# A fitted model's guesses for known or invented materials

1. Cd2Si2Ag4Te2Se3S3 [P-1], (1-10) surface: ML-r²SCAN specific surface energy 0.24 J m⁻²
2. (110) CuIr4Pt2 surface [P42/mnm, #136]: ML-r²SCAN specific surface energy 2.19 J m⁻²
3. (111) Fe2Pt6B surface [Fm-3m, #225]: ML-r²SCAN specific surface energy 1.44 J m⁻²
4. (001) TaCrSi2 surface [Immm, #71]: ML-r²SCAN specific surface energy 2.10 J m⁻²
5. In2TeSe2 [Cc], (010) surface: ML-r2SCAN+rVV10 specific surface energy 0.47 J m⁻²
6. (010) Rb2Sc4O7 surface [P21/c, #14]: ML-r²SCAN specific surface energy 0.67 J m⁻²
7. (1-11) Rb2NaSn2PO7 surface [P1, #1]: ML-r²SCAN specific surface energy 0.36 J m⁻²
8. (11-1) RbSbTeSe surface [P1, #1]: ML-r2SCAN+rVV10 specific surface energy 0.23 J m⁻²